Estimates for ideal, clean interfaces

ML-estimated r²SCAN+rVV10 gives NbRu(111) [P4/mmm] on top of Ti₃O(0001) [P3̄1c] a work of separation of 5.07 J/m².